Estimated by a model fitted to DFT

film of P4/mmm TaRu(111) on Fddd TiSi$_2$(001) by estimated r²SCAN+rVV10 → interface separation energy 4.31 J m-2
film of I4/mmm WSi$_2$(001) on I4/mcm SrS$_2$(100) by estimated r²SCAN+rVV10 (remark: this method failed a lab check: work of separation) → interface separation energy 1.29 J m-2
film of P6/mmm TiB$_2$(10$\bar{1}$2) on Cmcm TiSi$_2$(010) by estimated r²SCAN+rVV10 → interface separation energy 3.6 J m-2
film of P$\bar{4}$2$_1$c Pd$_4$S(110) on I$\bar{4}$2d ZnSiAs$_2$(100) by estimated r²SCAN+rVV10 (remark: this method failed a lab check: work of separation) → interface separation energy 2.55 J m-2
Pd(111) on NiSi$_2$(110) by estimated r²SCAN+rVV10 (remark: this method has passed no lab check, and failed one on pairs that react) → work of interfacial separation per unit area 4.07 J m-2
film of I4/m Nb$_5$Se$_4$(110) on Fm$\bar{3}$m Pb(110) by estimated r²SCAN+rVV10 → interface separation energy 0.73 J m-2
AgMg(110) on YVO$_4$(100) by estimated r²SCAN+rVV10 (remark: this method failed a lab check: a work of adhesion's change between two substrates) → work of interfacial separation per unit area 0.74 J m-2
Y(0001) on HfO2(001) (baddeleyite structure) by estimated r²SCAN+rVV10 (remark: this method failed a lab check: a work of adhesion's change between two substrates) → work of interfacial separation per unit area 2.34 J m-2
film of Pm$\bar{3}$m TmTl(100) on Fm$\bar{3}$m Xe(111) by estimated r²SCAN+rVV10 (remark: this method failed a lab check: work of separation) → interface separation energy 0.51 J m-2
film of Pnma InSbS$_3$(001) on P$\bar{6}$m2 GaSe(0001) by estimated r²SCAN+rVV10 → interface separation energy 0.2 J m-2
film of Fm$\bar{3}$m SrTe(100) on Cmcm TlI(001) by estimated r²SCAN+rVV10 → interface separation energy 0.43 J m-2
film of P6$_3$/mmc ScTe(10$\bar{1}$0) on P6$_3$/mmc Nb$_2$AlC(0001) by estimated r²SCAN+rVV10 → interface separation energy 1.59 J m-2
film of Pa$\bar{3}$ PdSb$_2$(110) on Fm$\bar{3}$m NbC(100) by estimated r²SCAN+rVV10 → interface separation energy 1.45 J m-2
film of P$\bar{3}$m1 TiSe$_2$(0001) on R$\bar{3}$m CdCl$_2$(0001) by estimated r²SCAN+rVV10 (remark: this method failed a lab check: work of separation) → interface separation energy 0.22 J m-2
Fm-3m YH2(111) on P63/mcm Ti5Si3(0001) by estimated r²SCAN+rVV10 → interface separation energy 2 J m-2
film of C2/m NbAs$_2$(20$\bar{1}$) on Cmcm SrSn(010) by estimated r²SCAN+rVV10 → interface separation energy 1.38 J m-2
film of P4/nmm ZrSiS(001) on Aea2 Si$_2$CN$_4$(100) by estimated r²SCAN+rVV10 (remark: this method failed a lab check: work of separation) → interface separation energy 0.48 J m-2
film of P6$_3$/mmc Tb(0001) on I4/mcm Mo$_5$Si$_3$(110) by estimated r²SCAN+rVV10 → interface separation energy 3.68 J m-2
film of C2/m Pt$_3$Si(10$\bar{1}$) on Pnma Sb$_2$S$_3$(101) by estimated r²SCAN+rVV10 (remark: this method failed a lab check: work of separation) → interface separation energy 1.12 J m-2
Fm-3m PbSe(110) on Pm-3m TlCl(110) by estimated r²SCAN+rVV10 → interface separation energy 0.43 J m-2
film of C2/m Ni$_3$Sn$_4$(100) on P6$_3$mc MoN(10$\bar{1}$0) by estimated r²SCAN+rVV10 → interface separation energy 2.39 J m-2
Fd-3m ZrW2(110) on Pm-3m VTc(100) by estimated r²SCAN+rVV10 → interface separation energy 5.76 J m-2
film of Pnma Ca$_2$Ge(011) on Immm CsS(101) by estimated r²SCAN+rVV10 → interface separation energy 0.88 J m-2
P-6m2 MoC(10-11) on Fm-3m Cu(100) by estimated r²SCAN+rVV10 → interface separation energy 3.15 J m-2
I41/amd Sn(101) on P42/mnm MgF2(100) by estimated r²SCAN+rVV10 (remark: this method failed a lab check: work of separation) → interface separation energy 0.26 J m-2
Pm-3m YMg(100) on P63/mmc Ru(10-10) by estimated r²SCAN+rVV10 → interface separation energy 3.81 J m-2
film of Imma BaAg$_2$(011) on P6$_3$/mmc Mg(10$\bar{1}$1) by estimated r²SCAN+rVV10 → interface separation energy 1.25 J m-2
film of P6/mmm LaZn$_5$(10$\bar{1}$0) on Pca2$_1$ Bi$_2$MoO$_6$(100) by estimated r²SCAN+rVV10 (remark: this method failed a lab check: work of separation) → interface separation energy 2.35 J m-2
film of Pmmn TaNi$_3$(001) on Pmmn Ag$_3$Sn(100) by estimated r²SCAN+rVV10 → interface separation energy 2.9 J m-2
film of Pnma IrGe(001) on P4$_2$/mnm MgF$_2$(100) by estimated r²SCAN+rVV10 (remark: this method failed a lab check: work of separation) → interface separation energy 0.39 J m-2
film of C2/m CuAl(10$\bar{1}$) on Pm$\bar{3}$m CoAl(110) by estimated r²SCAN+rVV10 → interface separation energy 3.4 J m-2
C2/m NbAs2(10-1) on Fm-3m TbN(100) by estimated r²SCAN+rVV10 (remark: this method failed a lab check: work of separation) → interface separation energy 1.1 J m-2